# Values estimated by a neural network

- CsBaNdBeTe4 [R-3m]: ML-DFT (r2SCAN) (remark: without LO-TO splitting) ω_max(Γ) 440 cm⁻¹
- SrCo(SO4)2 [P-1]: ML-r2SCAN+U (remark: without LO-TO splitting) ω_max(Γ) 1223 cm⁻¹
- cubic Hg3 Mn1 Se4 [No. 215]: ML-r2SCAN+rVV10 (remark: without LO-TO splitting) ω_max(Γ) 211 cm⁻¹
- orthorhombic beryllium titanate [No. 18]: ML-hybrid DFT (HSE06) (remark: without LO-TO splitting) ω_max(Γ) 926 cm⁻¹
- monoclinic Cd2 O1 Te3 Zn2 [No. 5]: ML-r2SCAN+rVV10 (remark: without LO-TO splitting) ω_max(Γ) 421 cm⁻¹
- rhombohedral Pt7 Se6 Te6 Zn7 [No. 166]: ML-DFT (r2SCAN) (remark: without LO-TO splitting) ω_max(Γ) 232 cm⁻¹
- monoclinic Al2 S3 Si1 [No. 9]: ML-DFT (r2SCAN) (remark: without LO-TO splitting) ω_max(Γ) 532 cm⁻¹
- Zn2PI [R-3m]: ML-r2SCAN+rVV10 (remark: without LO-TO splitting) ω_max(Γ) 386 cm⁻¹
- KNa2I3O12 [P-1]: ML-DFT (r2SCAN) (remark: without LO-TO splitting) ω_max(Γ) 868 cm⁻¹
- hexagonal Ge5 Ni5 O30 Te3 W2 [No. 187]: ML-r2SCAN+U (remark: without LO-TO splitting) ω_max(Γ) 906 cm⁻¹
- monoclinic La1 S4 Sb1 Tl2 [No. 5]: ML-r2SCAN+rVV10 (remark: without LO-TO splitting) ω_max(Γ) 290 cm⁻¹
- Cs2Cd5SnSe8 [P-42m]: ML-r2SCAN+rVV10 (remark: without LO-TO splitting) ω_max(Γ) 233 cm⁻¹
- rhombohedral H30 K10 Mn3 O30 Si2 [No. 148]: ML-r2SCAN+U (remark: without LO-TO splitting) ω_max(Γ) 3775 cm⁻¹
- ZnAl2GeP4 [I-4]: ML-DFT (r2SCAN) (remark: without LO-TO splitting) ω_max(Γ) 444 cm⁻¹
- monoclinic Ba2 Ce1 Li2 S5 [No. 12]: ML-DFT (r2SCAN) (remark: without LO-TO splitting) ω_max(Γ) 405 cm⁻¹
- tetragonal Al1 Cs3 Cu2 Mo4 O16 [No. 122]: ML-DFT (r2SCAN) (remark: without LO-TO splitting) ω_max(Γ) 965 cm⁻¹
- rhombohedral O9 Ru2 Sr3 [No. 167]: ML-DFT (r2SCAN) (remark: without LO-TO splitting) ω_max(Γ) 760 cm⁻¹
- trigonal Al2 Se14 Si1 Y6 [No. 143]: ML-DFT (r2SCAN) (remark: without LO-TO splitting) ω_max(Γ) 459 cm⁻¹
- triclinic O12 Sn1 Tl2 V3 [No. 2]: ML-DFT (r2SCAN) (remark: without LO-TO splitting) ω_max(Γ) 959 cm⁻¹
- hexagonal Be1 Se4 Zn3 [No. 191]: ML-r2SCAN+rVV10 (remark: without LO-TO splitting) ω_max(Γ) 546 cm⁻¹
- Cs2NaYF6 [Fm-3m]: ML-DFT (r2SCAN) (remark: without LO-TO splitting) ω_max(Γ) 461 cm⁻¹
- Zr20Bi11Sb [Amm2]: ML-DFT (r2SCAN) (remark: without LO-TO splitting) ω_max(Γ) 230 cm⁻¹
- tetragonal Cl4 S1 Tl2 [No. 123]: ML-HSEsol (remark: without LO-TO splitting) ω_max(Γ) 424 cm⁻¹
- Th5GeSe4 [P21]: ML-DFT (r2SCAN) (remark: without LO-TO splitting) ω_max(Γ) 199 cm⁻¹